Machine-learning estimates, not calculations

Formula  System  Functional  Remark  Result
GaN  Sc_Ga-Mo_Ga complex  ML-estimated hybrid DFT (HSE06)  shallow levels aren't counted  E(+/0) - E_VBM 2.49 eV
4H-CSi  Na_Si-N_C complex  estimated hybrid DFT (HSE06)  shallow levels aren't counted  E(-/2-) - E_VBM 1.6 eV